Estimates for ideal, clean interfaces

Compound; Functional; Remark; Work of separation [J/m²]
orthorhombic scandium monosilicide (010) grown on cubic LaZn(100); estimated r2SCAN+rVV10; -; 2.08
cubic cesium bromide (100) grown on cubic titanium nickel tin (110); estimated r2SCAN+rVV10; -; 0.81
hexagonal Ti₃Se₄(10-10) grown on hexagonal hafnium diboride (10-11); estimated r2SCAN+rVV10; -; 1.79
hexagonal Yb₃Si₅(10-11) grown on monoclinic arsenic telluride (201); estimated r2SCAN+rVV10; this method failed a lab check: work of separation; 1.15
orthorhombic dinickel germanide (001) grown on B2 VTc(110); estimated r2SCAN+rVV10; -; 4.6
tetragonal zirconium dihydride (101) grown on tetragonal molybdenum disilicide (101); estimated r2SCAN+rVV10; -; 2.6
cubic yttrium dihydride (111) grown on orthorhombic Ag₂GeS₃(100); estimated r2SCAN+rVV10; this method failed a lab check: work of separation; 1.4
Cmcm ScSi(001) on I4/mmm NbPd3(001); estimated r2SCAN+rVV10; -; 3.34
cubic boron phosphide (111)B grown on hexagonal molybdenum disulfide (0001); estimated r2SCAN+rVV10; -; 0.47
cubic trimolybdenum silicide (110) grown on cubic sodium fluoride (100); estimated r2SCAN+rVV10; this method failed a lab check: work of separation; 0.86
cubic lithium bromide (110) grown on cubic rubidium iodide (100); estimated r2SCAN+rVV10; -; 0.21
P21/m PbTi3O7(100) on Fm-3m CaF2(110); estimated r2SCAN+rVV10; -; 1.06
cubic YZn(100) grown on tetragonal tungsten monoboride (001); estimated r2SCAN+rVV10; -; 3.63
copper(001) in contact with B-type pentoxide-structured tantalum pentoxide (110); estimated r2SCAN+rVV10; this method failed a lab check: a work of adhesion's change between two substrates; 1.09
orthorhombic barium germanate (001) grown on orthorhombic Te₂SO₇(110); estimated r2SCAN+rVV10; -; 0.79
cubic LuPd(100) grown on cubic LaRh₂(100); estimated r2SCAN+rVV10; -; 3.42